Estimates for ideal, clean interfaces

Formula & Theory & Remark & Ideal work of separation [J/m²] \\
\hline
MAX-phase Ti$_2$AlN (0001)/orthorhombic SrGa$_2$Te$_4$ (010) stack & ML-predicted r²SCAN+rVV10 & this method failed a lab check: work of separation & 1.83 \\
Ag(001) on PbWO4(001) (scheelite structure) & ML-predicted r²SCAN+rVV10 & this method failed a lab check: a work of adhesion's change between two substrates & 0.63 \\
cubic TiIr$_3$ (110)/orthorhombic La$_2$TiO$_5$ (100) stack & ML-predicted r²SCAN+rVV10 & this method failed a lab check: work of separation & 2.44 \\
I4/mcm W5Si3(101) on Pm-3m ScPd3(111) & ML-predicted r²SCAN+rVV10 & - & 3.78 \\
hexagonal NbAu$_2$ (10$\bar{1}$1)/cubic ZrRu (110) stack & ML-predicted r²SCAN+rVV10 & - & 3.93 \\
rhombohedral Ge$_4$As$_2$Te$_7$ (0001)/rhombohedral CsICl$_2$ (11$\bar{2}$0) stack & ML-predicted r²SCAN+rVV10 & - & 0.23 \\
cubic V$_3$Ge (111)/rhombohedral RbLuO$_2$ (0001) stack & ML-predicted r²SCAN+rVV10 & this method failed a lab check: work of separation & 0.42 \\
P4mm PbTiO3(210) on F-43m CdSe(100) & ML-predicted r²SCAN+rVV10 & - & 0.76 \\
fcc Al (100)/SnSe (100) [Pnma] stack & ML-predicted r²SCAN+rVV10 & this method failed a lab check: work of separation & 0.57 \\
α-cristobalite-structured SiO$_2$ (101)/CoAl (110) interface & ML-predicted r²SCAN+rVV10 & this method failed a lab check: a work of adhesion's change between two substrates & 0.33 \\
tetragonal Ta$_2$B (101)/tetragonal Y$_2$BiO$_2$ (103) stack & ML-predicted r²SCAN+rVV10 & - & 2.39 \\
tetragonal Sr$_2$Nb$_5$O$_9$ (001)/α-Pt$_2$Si (112) stack & ML-predicted r²SCAN+rVV10 & - & 1.76 \\